{"formula": "LaNbO4", "sg": "C2/c", "case": "Nb on La's site, in the growth that favours it most", "xc": "ML-r2SCAN with HSE06 band edges", "remark": "further charges may be stable", "formation energy with Fermi level in mid gap [eV]": 0.36}
{"formula": "LuSr2S3Br", "sg": "#129", "xc": "ML-r2SCAN+rVV10", "mean electron mass [m_e]": 0.49}